Estimated by a model fitted to DFT

ML-estimated r²SCAN+rVV10 run on Al (111) (Fm-3m) on a NbIr (100) (P4/mmm) substrate finished: work of separation = 4.66 J/m²
ML-estimated r²SCAN+rVV10 run on Ag3Sn (001) (Pmmn) on a CsS (101) (Immm) substrate (remark: this method failed a lab check: work of separation) finished: work of separation = 0.42 J/m²
ML-estimated r²SCAN+rVV10 run on Li2Te (111) (Fm-3m) on a Ge (100) (Fd-3m) substrate finished: work of separation = 0.52 J/m²
ML-estimated r²SCAN+rVV10 run on Ta2Ni (110) (I4/mcm) on a Co2Si (001) (Pnma) substrate finished: work of separation = 5.25 J/m²
ML-estimated r²SCAN+rVV10 run on TiO (20-1) (C2/m) on a RbTmO2 (0001) (R-3m) substrate (remark: this method failed a lab check: work of separation) finished: work of separation = 0.35 J/m²
ML-estimated r²SCAN+rVV10 run on CoSi (110) (P213) on a Mo3Ge (110) (Pm-3n) substrate finished: work of separation = 4.8 J/m²
ML-estimated r²SCAN+rVV10 run on TbZn (110) (Pm-3m) on a Ga2O3 (01-12) (R-3c) substrate (remark: this method failed a lab check: work of separation) finished: work of separation = 2.49 J/m²
ML-estimated r²SCAN+rVV10 run on NbGa3 (112) (I4/mmm) on a FeNi3 (110) (Pm-3m) substrate finished: work of separation = 4.09 J/m²
ML-estimated r²SCAN+rVV10 run on Pm-3m VTc(111) on R-3m Bi2Se3(0001) (remark: this method failed a lab check: work of separation) finished: work of separation = 2.2 J/m²
ML-estimated r²SCAN+rVV10 run on YSi2 (10-10) (P6/mmm) on a HoRh (111) (Pm-3m) substrate finished: work of separation = 3.51 J/m²
ML-estimated r²SCAN+rVV10 run on I4/mmm TiGa3(101) on Fm-3m Cs2PtCl6(110) (remark: this method failed a lab check: work of separation) finished: work of separation = 0.96 J/m²
ML-estimated r²SCAN+rVV10 run on Im-3m V(110) on R-3m CaCN2(01-12) (remark: this method failed a lab check: work of separation) finished: work of separation = 1.36 J/m²
ML-estimated r²SCAN+rVV10 run on W (111) (Pm-3n) on an AlTi4N3 (0001) (P63/mmc) substrate finished: work of separation = 5.2 J/m²
ML-estimated r²SCAN+rVV10 run on Ti3Al (10-10) (P63/mmc) on a ZrC (100) (Fm-3m) substrate finished: work of separation = 2.95 J/m²
ML-estimated r²SCAN+rVV10 run on Ia-3d Y3Al5O12(110) on Fm-3m Rb2Te(110) finished: work of separation = 1.08 J/m²
ML-estimated r²SCAN+rVV10 run on CaZn2P2 (0001) (P-3m1) on a CuBr (111)A (F-43m) substrate finished: work of separation = 0.9 J/m²